Surrogate-model predictions for possibly hypothetical materials (not first-principles results).

Formula  Space group  Theory  Best-axis ρλ [×10⁻¹⁶ Ω m²]
ordered LaAg2In1.5Al0.5  P-4m2, no. 115  ML-r2SCAN meta-GGA  12
Ag6Sn2Sb  C2/m, no. 12  ML-r2SCAN meta-GGA  13
Lu2Ir3Si  R-3m  ML-r2SCAN meta-GGA  9
TiPd4Au  Cmme, no. 67  ML-r2SCAN meta-GGA  14
HfTa2Nb3  P4/mmm, no. 123  ML-r2SCAN meta-GGA  5.0
Ca3Ga4Ag3Sb2Pd3  I-4m2, no. 119  ML-r2SCAN+rVV10  15
Al6TaTe2  P-62m  ML-r2SCAN meta-GGA  16
CuPdInSn  P3m1, no. 156  ML-r2SCAN meta-GGA  10
Hf2Pt9Sn  P4/mmm, no. 123  ML-r2SCAN meta-GGA  54
Nb2BMg7F  Cmmm  ML-r2SCAN+U  16
Sc5AuSb4  P4/mmm, no. 123  ML-r2SCAN meta-GGA  20
YSc2Zn4In  R-3m, no. 166  ML-r2SCAN meta-GGA  18